Machine-learning estimates, not calculations

aluminum nitride, As atom occupying a N lattice site adjacent to a C atom occupying a N lattice site | surrogate HSE06 hybrid DFT (remark: shallow levels aren't counted) | triple donor level (3+/2+) below Ec 5.02 eV
monoclinic hafnia (P2_1/c, no. 14), Mg atom occupying a Hf lattice site adjacent to vanadium at an interstitial site | ML-HSE06 hybrid DFT (remark: shallow levels aren't counted) | acceptor level (0/-) below Ec 1.83 eV